Output of a DFT surrogate for known or invented materials (not calculations).

Calculations on monoclinic AlZr2Ti2TaN6 in C2/m with ML-r2SCAN yield an ωp of 5.06 eV.
Calculations on orthorhombic Pr2Co3Ge5 in Ibam with ML-r2SCAN yield an ωp of 2.44 eV.
Calculations on CaLaPt2 in P4/mmm with ML-r2SCAN yield an ωp of 5.43 eV.
Calculations on Zr2PdN in Cmcm with ML-r2SCAN yield an ωp of 3.66 eV.
Calculations on Mg2NiSn in Pmmn with ML-r2SCAN yield an ωp of 4.42 eV.
With ML-r2SCAN, we obtain for Ba2In2SiGe2Pd3 in I4mm an ωp of 4.56 eV.
Calculations on trigonal Mg4Al6Ga3Pd3S8 in P3m1 with ML-r2SCAN yield an ωp of 2.62 eV.
Calculations on orthorhombic VNiGe in Pnma with ML-r2SCAN yield an ωp of 1.22 eV.
With ML-r2SCAN, we obtain for orthorhombic KLaPd2 in Pmmn an ωp of 2.37 eV.
With ML-r2SCAN, we obtain for cubic LiY4NbIr2 in Fm-3m an ωp of 2.82 eV.
With ML-r2SCAN, we obtain for trigonal Li7Co2Ni2Au3 in P-3m1 an ωp of 4.27 eV.
Calculations on Mn3N2 in I4/mmm with ML-r2SCAN yield an ωp of 3.00 eV.
With ML-r2SCAN, we obtain for CeAgGe in P63/mmc an ωp of 1.02 eV.
With ML-r2SCAN, we obtain for rhombohedral Y2Re17H3 in R-3m an ωp of 2.65 eV.
Calculations on tetragonal Ir4Zn3Ga in I4/mmm with ML-r2SCAN yield an ωp of 7.31 eV.
With ML-r2SCAN, we obtain for tetragonal Pd4AuBi3 in P4/mmm an ωp of 5.15 eV.
Calculations on monoclinic La2Zr5Al2Fe4Sb7 in Cc with ML-r2SCAN yield an ωp of 1.24 eV.
Calculations on MnZn4Cu3Rh4 in P4/m with ML-r2SCAN yield an ωp of 3.68 eV.
Calculations on orthorhombic SrPt5Si2 in Immm with ML-r2SCAN yield an ωp of 4.14 eV.
Calculations on AlZn15Ag14Pd2Au7 in Imm2 with ML-r2SCAN yield an ωp of 6.16 eV.
With ML-r2SCAN, we obtain for hexagonal La3PdAl3Ge2 in P-62m an ωp of 2.63 eV.
Calculations on monoclinic La8Co4Ag in C2/m with ML-r2SCAN yield an ωp of 2.28 eV.
Calculations on orthorhombic La3Fe4AgIrRh3 in Cmmm with ML-r2SCAN yield an ωp of 2.36 eV.
With ML-r2SCAN, we obtain for Mg8InGa5 in I-4 an ωp of 4.62 eV.
Calculations on orthorhombic V6C3As in Fmm2 with ML-r2SCAN yield an ωp of 2.59 eV.
With ML-r2SCAN, we obtain for V3Co2Cu4 in P-3m1 an ωp of 2.72 eV.
With ML-r2SCAN, we obtain for tetragonal CaSc2Zn in P4/mmm an ωp of 2.78 eV.
With ML-r2SCAN, we obtain for orthorhombic BaSrMg2Al15 in Pmma an ωp of 4.77 eV.
Calculations on orthorhombic S8Ag2Cu in Imm2 with ML-r2SCAN yield an ωp of 2.10 eV.
Calculations on orthorhombic ScZrSe in Cmcm with ML-r2SCAN yield an ωp of 3.05 eV.
With ML-r2SCAN, we obtain for tetragonal HfTiAg in P4/mmm an ωp of 3.07 eV.
With ML-r2SCAN, we obtain for Ni4In in I4/m an ωp of 4.98 eV.